Machine-learning estimates, not calculations

Compound & Symmetry & Case & Theory & Remark & Result \\
\hline
indium phosphide & - & Cr–Na defect pair (Cr$_\text{i}$–Na$_\text{In}$) & ML-estimated hybrid DFT (HSE06) & shallow levels aren't counted & transition level above valence band (0/-1) 1.19 eV \\
diamond-cubic carbon & - & interstitial W (W$_\text{i}$) diffusion, 1+ charge state & surrogate DFT (r2SCAN) & - & migration barrier 3.21 eV \\
aluminum nitride & - & Ni–Ba defect pair (Ni$_\text{Al}$–Ba$_\text{Al}$) & ML-hybrid DFT (HSE06) & - & binding energy (positive if they attract) (Ba_Al(-1) + Ni_Al(-1) → Ba_Al–Ni_Al(-2)) -0.18 eV \\
tetragonal zirconia & - & interstitial Mn (Mn$_\text{i}$) diffusion, 3+ charge state & ML-predicted DFT (r2SCAN) & - & migration barrier 1.95 eV \\
α-alumina & R$\bar{3}$c & Li–La defect pair (Li$_\text{Al}$–La$_\text{Al}$) & ML-predicted hybrid DFT (HSE06) & - & binding energy (positive if they attract) (Fermi level at the conduction band's bottom) 0.29 eV \\
ferroelectric orthorhombic hafnium oxide & - & W–Mg defect pair (W$_\text{Hf}$–Mg$_\text{Hf}$) & ML-hybrid DFT (HSE06) & - & binding energy (positive if they attract) (Mg_Hf(-2) + W_Hf(+2) → Mg_Hf–W_Hf(0)) 0.98 eV \\
beta-gallium oxide & C2/m & Ga–Li defect pair (Ga$_\text{i}$–Li$_\text{Ga}$) & ML-predicted hybrid DFT (HSE06) & - & binding energy (positive if they attract) (between neutral defects) 8.34 eV \\
zinc-blende ZnSe & F-43m & interstitial Fe next to interstitial H & estimated hybrid DFT (HSE06) & - & binding energy (positive if they attract) (Fe_i(+1) + H_i(-1) → Fe_i–H_i(0)) 1.06 eV \\